This document contains no calculations or measurements, only machine-learned estimates of what each named method would give. Some random noise has been added.

ML-HSE06 puts the binding energy (neutral pair relative to its separate neutral parts, positive if bound) for SiGe (F-43m) containing Mg on the Si sublattice and one Se atom in place of a host Ge atom as nearest neighbours at 2.8 eV.
The ML-HSE06 prediction for the trap binding energy (last interstitial only, all species neutral, positive if trapped) of a vacant site bordered by one Ge in substitutional positions in Si (Fd-3m) after capturing an extra Ti atom between lattice sites is 3.2 eV.
This section concerns the nearest-neighbour configuration of the B_i defect and the B_i defect in germanium, whose binding energy (neutral pair relative to its separate neutral parts, positive if bound) in ML-HSE06 is about 2.93 eV.
As for a vacant site bordered by one B and three Zn in substitutional positions in germanium (remark: all defects neutral), the overall binding energy with ML-HSE06 comes out at 2.8 eV.
What does ML-HSE06 give for the overall binding energy of a vacancy whose nearest neighbours include one Mg and one In in germanium (remark: all defects neutral)? 2.5 eV.
